LaMg8Ni4 (I4/mmm, tetragonal) by ML-r²SCAN => cohesive energy 2.90 eV/atom
Ti3InBi5 (P6/mmm, hexagonal) by ML-r²SCAN+rVV10 => cohesive energy 3.52 eV/atom
BaMnY2S5 (P6_3/mmc, hexagonal) by ML-r²SCAN => cohesive energy 5.27 eV/atom
NCs4Cd2Cl5 (Pnma) by ML-r²SCAN => cohesive energy 2.92 eV/atom